{"formula": "AgBaLi11", "sg": "C2/m", "xc": "ML-DFT-r2SCAN", "atomic volume [Å^3/atom]": 22}